Neural-network predictions for materials that may not exist.

We ran ML-r2SCAN meta-GGA on tetragonal Ba3ZrNb5O12 (space group P4/nmm) and found that its estimated E_gap is 0.00 eV.